Rough figures, taken from calculations and perturbed at random.

Applied to the interface of InP with In0.75Al0.25As0.5625P0.4375 grown on InP(001), approximate HSE06+SOC gives the electron barrier from the first layer into the second as about -0.3 eV.
Turning to InAs0.625Sb0.375/GaSb on Al0.1875Ga0.8125Sb(001) (remark: a layer has next to no gap), the approximate HSE06+SOC electron barrier from the first layer into the second amounts to 0.67 eV.
Approximate dielectric-dependent hybrid+SOC predicts the electron barrier from the first layer into the second for the interface of β-Ga0.5Al1.5O3 with β-Ga1.5Al0.5O3 grown on β-Al1.5Ga0.5O3(010) to be about -1.06 eV.
The entry for the interface of Al0.375Ga0.625As0.6875P0.3125 with In0.125Al0.3125Ga0.5625As grown on GaAs(001) records the approximate HSE06+SOC electron barrier from the first layer into the second as about -0.35 eV.
For the electron barrier from the first layer into the second for the interface of GaSb with In0.9375Al0.0625As0.9375Sb0.0625 grown on GaSb(001), the approximate HSE06+SOC value is about -0.7 eV.
For the interface of Zn0.25Mg0.75Se0.75Te0.25 with CdS0.625Se0.3125Te0.0625 grown on GaSb(001), we find the approximate HSE06+SOC electron barrier from the first layer into the second to be -1.08 eV.
The approximate dielectric-dependent hybrid+SOC value of the electron barrier from the first layer into the second for Ba0.5Pb0.5SnO3/BaHf0.25Sn0.75O3 on PbSnO3(001) (remark: this method failed a lab check: barrier for electrons) is 1.35 eV.
